Estimated by a model fitted to DFT

Al2O3 in C2/m, C_i(0), θ-phase | estimated r2SCAN | diffusion barrier: 1.42 eV
TaC, Nb_C–V_C complex, rock-salt | ML-predicted r2SCAN | diffusion barrier: 4.23 eV
Ga2O3, C(i) in charge state +2, β-phase | ML-r2SCAN | migration barrier: 1.36 eV
HfSiO4 in I41/amd, interstitially diffusing S in charge state 0, zircon-type | surrogate r2SCAN | migration energy: 0.61 eV
ZnTe in F-43m, S migration by the interstitial mechanism, zinc-blende, charge -2 | ML-predicted r2SCAN | energy barrier for diffusion (excluding formation): 1.2 eV
LiTaO3 in R3c, B interstitial in charge state -1, rhombohedral | surrogate HSE06 | migration barrier: 1.43 eV
WS2 in P63/mmc, +1 state of Li atom at an interstitial site, bulk 2H | ML-estimated r2SCAN | rate-limiting migration barrier: 0.63 eV
ZnO in P63mc, substitutional Te on the O sublattice diffusing with a O vacancy [+1], wurtzite | surrogate r2SCAN | hopping barrier for long-range diffusion: 2.47 eV